- rhombohedral diyttrium triselenide (R-3m), vacancy-mediated yttrium self-diffusion, ion charge: 3, path: the easiest: ML-r2SCAN+rVV10 on a learned potential's paths migration barrier 1.3 eV
- NiSnS3 (R3c), S migration by the interstitial mechanism, path: the easiest: ML-HSE06 on a learned potential's paths migration barrier 0.6 eV
- orthorhombic MoRu3P2 (Pmn2_1), interstitial phosphorus diffusion, path: the easiest: ML-r2SCAN on a learned potential's paths migration barrier 1.4 eV
- tetragonal barium diselenide (I4/mcm), interstitial barium diffusion, ion charge: 2, path: the easiest: ML-r2SCAN+rVV10 on a learned potential's paths migration barrier 0.2 eV
- Na2ZnGeS4 (Pc), Na migration by the vacancy mechanism, charge: 1, path: the easiest: ML-r2SCAN on a learned potential's paths migration barrier 0.4 eV
- orthorhombic MnPt2C3 (Cmcm), interstitial carbon diffusion, path: the easiest: ML-r2SCAN on a learned potential's paths migration barrier 1.1 eV
- Cs2BaCd2O4 (C2/m), Ba migration by the vacancy mechanism, charge: 2, path: the easiest: ML-r2SCAN on a learned potential's paths migration barrier 1.5 eV
- Ca6Ni2Ag (Immm), Ca migration by the vacancy mechanism, path: the easiest: ML-r2SCAN on a learned potential's paths migration barrier 0.4 eV